Predictions of a model fitted to DFT for materials that may not exist

1. Ca2CrO4 in C2: ML-r²SCAN largest squared thickness coupling factor 0.5 %